Calculated results with some random noise added

monoclinic HfO2 [P21/c], complex of carbon at an oxygen site and a hydrogen interstitial
functional: approximate HSE06
remark: C_O–H_i(+5) may not be converged
stabilization energy of the pair in C_O(+4) + H_i(+1) → C_O–H_i(+5): -0.24 eV

wurtzite GaN, interstitial F next to the Mg_Ga substitutional defect
functional: approximate HSE06
remark: Mg_Ga–F_i can rearrange into a lower defect; F_i can rearrange into a lower defect
binding energy evaluated at the valence band's top: 0.83 eV